{"formula": "amorphous Zr69Mg21Hf10 oxide", "xc": "ML-r2SCAN+rVV10", "remark": "a learned potential made the glass", "formation energy [eV per atom]": -3.56}
{"formula": "a-HfO2-Ta2O5-ZrO2 (molar ratio 83.9:7.5:8.6)", "xc": "ML-r2SCAN+rVV10", "remark": "a learned potential made the glass", "formation energy [eV per atom]": -3.63}
{"formula": "amorphous Ba13Al10Se52Te25", "xc": "ML-r2SCAN+rVV10", "remark": "a learned potential made the glass", "formation energy [eV per atom]": -0.53}
{"formula": "amorphous Ba72Mg15Sr13 oxide", "xc": "ML-r2SCAN+rVV10", "remark": "a learned potential made the glass", "formation energy [eV per atom]": -2.78}
{"formula": "a-Al2O3-In2O3 (32 mol% In2O3, balance Al2O3)", "xc": "ML-r2SCAN+rVV10", "remark": "a learned potential made the glass", "formation energy [eV per atom]": -2.74}
{"formula": "a-Zn65N35 (2.712 g/cc)", "xc": "ML-r2SCAN+rVV10", "remark": "a learned potential made the glass", "formation energy [eV per atom]": -0.02}
{"formula": "a-La0.81Ta0.19O0.66N0.69", "xc": "ML-r2SCAN+rVV10", "remark": "a learned potential made the glass", "formation energy [eV per atom]": -2.52}
{"formula": "a-SiO2-ZrO2 (37 mol% ZrO2, balance SiO2)", "xc": "ML-r2SCAN+rVV10", "remark": "a learned potential made the glass", "formation energy [eV per atom]": -3.18}